Surrogate-model predictions

Calculations on Si-vacancy-assisted migration of Si-site I in Si in Fd-3m (diamond-cubic, 2+ charge state) with ML-estimated r²SCAN yield a migration barrier of 1.96 eV.
With surrogate r²SCAN, we obtain for Se migration by the vacancy mechanism in HfSiO4 in I41/amd (zircon-type, on O's site, paired with a vacancy of O, charge 0) a migration barrier of 4.24 eV.
Calculations on Si-vacancy-assisted migration of Si-site I in SiC in F-43m (3C, 3+ charge state) with surrogate r²SCAN yield a migration barrier of 6.2 eV.
Calculations on B diffusing interstitially in GaP in F-43m (zinc-blende, 3+ charge state) with estimated r²SCAN yield a migration barrier of 1.18 eV.
Calculations on Zr diffusing interstitially in GaSb in F-43m (zinc-blende, 1+ charge state) with surrogate r²SCAN yield a migration barrier of 1.58 eV.
Calculations on As diffusing interstitially in ZrO2 in P21/c (monoclinic, 3+ charge state) with surrogate r²SCAN yield a migration barrier of 3.02 eV.
With estimated r²SCAN, we obtain for W diffusing interstitially in TiO2 in I41/amd (anatase, 2+ charge state) a migration barrier of 1.74 eV.
Calculations on N-vacancy-assisted migration of N-site Zn in TiN in Fm-3m (rock-salt) with surrogate r²SCAN yield a migration barrier of 4.21 eV.